Estimates for ideal, clean interfaces

estimated r2SCAN+rVV10 gives Pnma NiGe(001) on Fmmm Cs2P3(001) (remark: this method failed a lab check: work of separation) a separation work of 0.4 J m⁻².
estimated r2SCAN+rVV10 predicts that a Pd(001) coating on BaO-ended BaSnO₃(001) (cubic perovskite type) (remark: this method failed a lab check: a work of adhesion's change between two substrates) has an ideal work of separation (W_sep) of 1 J m⁻².
estimated r2SCAN+rVV10 gives P63/mmc Tc(0001) on Fm-3m LaTe(100) a separation work of 2.1 J m⁻².
estimated r2SCAN+rVV10 gives CoSi₂(110) [Fm3̄m]/Fe₂B(211) [I4/mcm] a separation work of 4.1 J m⁻².